Values estimated by a neural network for materials that may not exist (not first-principles results).

EuAmKS3 [Pnma], (012) surface by ML-r²SCAN+rVV10 -> E_surf 0.68 J/m^2
Ca2Cr7O14 [Cmc21, No. 36] by ML-r²SCAN+U -> formation energy per atom -2.40 eV/atom
amorphous SiLaO3 on 4H-SiC by ML-r²SCAN with hybrid band edges (remark: a learned potential made the glass; this method failed a lab check) -> conduction band offset (SiLaO3 relative to 4H-SiC) 1.70 eV
Ga3Zr on top of Al2O3 by ML-r²SCAN (remark: a learned potential made the glass; this method failed a lab check) -> metal gate effective work function 3.99 eV
monolayer GaS on Cu(111) by ML-r²SCAN+rVV10 with HSE06 band edges (remark: this method failed a lab check) -> electron injection barrier 0.55 eV
Al2As3B9BaP8 [P-1, No. 2] by ML-r²SCAN+rVV10 -> effective mass of holes 0.60 m_0
Ca6CoVN6 [R3] by ML-r²SCAN (remark: without LO-TO splitting) -> top zone-centre optical mode 786 cm⁻¹
HoRh(110)/Te2O5(001) stack by ML-r²SCAN+rVV10 with HSE06 band edges (remark: this method failed a lab check; 4f levels left out) -> electron injection barrier 0.43 eV